Machine-learning estimates, not calculations

formula	functional	remark	work of separation [J/m²]
Pm-3m Ni3Si(110) on I4/mmm In(101)	ML-predicted r2SCAN+rVV10	-	3.1
FePt(001) on top of Ir2Si(001)	ML-predicted r2SCAN+rVV10	-	4.3
β-W(100) on top of CdAs2O6(10-10)	ML-predicted r2SCAN+rVV10	this method failed a lab check: work of separation	4.6
Co2B(101) on top of TiO2(101) [I41/amd]	ML-predicted r2SCAN+rVV10	this method failed a lab check: work of separation	1.3